Task: estimate the ML-DFT (r2SCAN) result for a-SiO2–La2O3–Y2O3 (89.5 mol% SiO2, 7.2 mol% La2O3, 3.3 mol% Y2O3) (remark: a learned potential made the glass).
Answer: formation energy -3.1 eV/atom